Mo₆SbS₈ (#148) by ML-r2SCAN => imaginary part of the interband dielectric function at 3 eV 15.1
BaCa₆Ni₁₆Ag (#160) by ML-r2SCAN => imaginary part of the interband dielectric function at 3 eV 9.9
Sc₂NiMn₇ (#115) by ML-r2SCAN => imaginary part of the interband dielectric function at 3 eV 14.2
La2Zn3GaAl4 (P-4m2) by ML-r2SCAN => imaginary part of the interband dielectric function at 3 eV 18.5
SrLaY₄ (#191) by ML-r2SCAN => imaginary part of the interband dielectric function at 3 eV 8.0
Mg₃Rh₄Ga₄ (#71) by ML-r2SCAN => imaginary part of the interband dielectric function at 3 eV 10.5
Mg2Pt3Ga3 (Pmmm) by ML-r2SCAN => imaginary part of the interband dielectric function at 3 eV 10.2
ZrCuAu (#107) by ML-r2SCAN => imaginary part of the interband dielectric function at 3 eV 13.3